Estimates, from a fitted model

Columns: ML-estimated fundamental gap [electron-volts]; ML-estimated thermal conductivity [W/(cm K)]; ML-estimated bulk modulus [GPa]; ML-estimated formation enthalpy [eV/at.]
NiO0.98F0.02: 3.86, 0.24, 190, -1.3
Cs₉N₁.₉₄C₀.₀₆: 1.64, 0.0070, 4.95, -0.11
KSbTe₂: 0.50, 0.0080, 24.1, -0.56
monoclinic ZnTaO₃ (C2/m): 2.94, 0.023, 113, -2.5
RhKO₂: 1.85, 0.076, 127, -1.3
Sn₀.₅₈Al₀.₄₂O₂: 4.45, 0.24, 219, -2.4
RbP₂BiS₆: 2.32, 0.0078, 22.3, -0.61
Nb₂H₁₅Br₇N₆: 2.56, 0.013, 14.0, -0.64
AlCsSe₂: 3.70, 0.010, 15.8, -1.4
cubic YbLiS₂ (Fd-3m): 2.68, 0.027, 61, -2.0
AsSeF₅: 3.99, 0.011, 13.0, -1.8
TmCsSeS: 3.35, 0.017, 44.2, -2.1
BaLa₂P₄O₁₄: 7.62, 0.024, 81, -3.2
Cu₁₂As₄Se₁₃: 1.28, 0.0076, 37.8, -0.19
CsTl₀.₈₅₅Zr₀.₀₄₅Cl₃: 2.43, 0.0044, 15.4, -1.6
HgMgAs₂S₇: 2.21, 0.010, 25.8, -0.38
Dy₂Cd₀.₀₄Zn₀.₉₆S₄: 2.73, 0.024, 72, -1.9
LiNb₀.₂₈Ta₀.₇₂O₃: 4.10, 0.033, 130, -2.9
Cd₀.₈₅Hg₀.₁₅F₂: 5.84, 0.021, 101, -2.3
Li0.97K0.03InO2: 4.09, 0.052, 107, -2.0
NaHfLaS4: 2.53, 0.013, 44.0, -2.0
Sn₄CdTe₂S₁₁: 1.80, 0.009, 28.8, -0.43
CdK₂SiS₄: 3.50, 0.010, 25.5, -1.2
VBa₃O₄: 1.56, 0.016, 76, -2.8